Values estimated by a neural network for known or invented materials (not calculations):

ML-DFT (r2SCAN) run on Y3Zn2Ga3PtRh3 (space group Pm, monoclinic) finished: formation energy = -0.8 eV per atom